# Approximate values from a learned model for materials that may not exist (not first-principles results)

1. CaTi0.25Sn0.75O3/SrSn0.5Zr0.5O3 interface, strained to LaGa0.75Sc0.25O3 (001): an ML model of a dielectric-dependent hybrid with spin–orbit coupling (remark: this method failed a lab check) conduction band offset ΔEc (positive if lower in CaSn0.75Ti0.25O3) 1.4 eV
2. BiPd6Ca (001) (P4/mmm, no. 123): ML-r²SCAN+rVV10 electron work function 4.0 eV
3. In2FeN3 (Cm, no. 8), V_{Fe} defect: ML-r²SCAN with HSE06 band edges (remark: further charges may be stable) (−/0) acceptor level above the valence band 1.4 eV
4. amorphous Ge15As9Te57Se19: ML-r²SCAN+D3 (remark: a learned potential made the glass) predicted electronic band gap ignoring tail states 1.1 eV
5. AlGeO3 (P-31m, no. 162): ML-r2SCAN effective hole mass 0.9 m0
6. MnBi(PO4)2 (P21/m): ML-r²SCAN+U electron effective mass m* 3 m0
7. InPtPdMn (I-4m2, no. 119): ML-r2SCAN predicted band-gap energy 0.0 eV
8. a-Mn38Co27B26Zr9: ML-r2SCAN (remark: a learned potential made the glass) formation energy relative to the pure elements -0.1 eV/atom
9. TaB/6H-SiC(0001) stack: ML-r2SCAN energy per unit interface area 3.0 J/m2
10. Ba2N2F (10-1) (C2/c, no. 15): ML-r2SCAN electron work function 1.8 eV
11. amorphous SiO2/HfO2 with an oxide layer of 50% In and 50% Ta, at 3.6×10¹⁴ cations/cm²: ML-r2SCAN (remark: a learned potential made the glass; this method failed a lab check; the HfO2 is largely crystalline) Vth shift -0.12 V
12. La3Li12As7 (P1, no. 1): ML-r2SCAN effective hole mass 0.6 m0
13. melt-quenched amorphous 46Ta2O5-29Al2O3-25Y2O3 (mol%): ML-r2SCAN (remark: a learned potential made the glass) energy of formation (E_form) -3.2 eV/atom
14. BaTi0.75Hf0.25O3/BaSnO3 interface, strained to SrSnO3 (001): an ML model of a dielectric-dependent hybrid with spin–orbit coupling (remark: this method failed a lab check) valence band offset ΔEv (positive if lower in BaSnO3) 0.6 eV
15. PuRb2Si3O9 (P63/m, no. 176): ML-r²SCAN+U and HSE06 static dielectric constant 7
16. TaScFeO5 (R3, no. 146): ML-r²SCAN+U effective hole mass 29 m0
17. a-HfSrS3/InGaP2 gate stack: ML-r²SCAN with hybrid band edges (remark: a learned potential made the glass; this method failed a lab check) electron tunneling barrier 1.2 eV
18. YGdRaBaO4 (Pm, no. 6): ML-HSE06 predicted band-gap energy 0.0 eV
19. Rh10NiCoFe6V6 (Immm, no. 71): ML-r2SCAN plasma frequency ωp 3.3 eV
20. RuLi2Se2O (P-421m, no. 113): ML-r²SCAN and r²SCAN+rVV10 static dielectric constant 15
21. interface between CuAu(101) and BaO-ended BaZrO3(001): ML-r²SCAN+rVV10 with HSE06 band edges φBn 2.3 eV
22. As4Te4 (110) (P21/c, no. 14): ML-r2SCAN IP 5.0 eV
23. HgO/Ga0.3125Al0.6875N interface, strained to Al0.1875Ga0.8125N (0001): ML-HSE06 with spin–orbit coupling (remark: this method failed a lab check) valence band offset ΔEv (positive if lower in Al0.6875Ga0.3125N) 0.9 eV
24. Mg2ZnAs2 (P63/m): ML-r²SCAN+rVV10 electron effective mass m* 0.23 m0